Surrogate-model predictions

crystal & theory & remark & ideal work of separation [J m-2] \\
\hline
niobium pentoxide (100) on AgScO$_2$(0001) & surrogate r2SCAN+rVV10 & - & 0.8 \\
LiZn(111) on copper cadmium germanium sulfide (010) & surrogate r2SCAN+rVV10 & this method failed a lab check: work of separation & 0.9 \\